Approximate values from a learned model for materials that may not exist (not simulated directly).

compound  symmetry  functional  static ε$_{r}$
Na$_{6}$IrO$_{6}$  R$\bar{3}$  ML-HSE06  10
ZnCa$_{2}$Te$_{3}$  P$\bar{3}$m1  ML-r2SCAN and r2SCAN+rVV10  17
KLiAu$_{2}$Cl$_{8}$  C2/m  ML-r2SCAN and r2SCAN+rVV10  5.5
NaAl(CO$_{3}$)$_{2}$  R$\bar{3}$  ML-r2SCAN0  5.7
Gd(OH)Se  I$\bar{4}$m2  ML-r²SCAN  15
KCl  Fm-3m  ML-r2SCAN and r2SCAN+rVV10  4.5
In$_{7}$GaAs$_{8}$  F$\bar{4}$3m  ML-r2SCAN and r2SCAN+rVV10  16
ScVO2(TeO3)2  Pnma  ML-r²SCAN  16
Ca$_{3}$PAs  Pm$\bar{3}$m  ML-r²SCAN  33
Cu4Mg3F14  P-62m  ML-r²SCAN  7
AlGa4GeRh3Se10  P-1  ML-r2SCAN and r2SCAN+rVV10  15
TbY2ScTi2O10  Pm  ML-r2SCAN0  23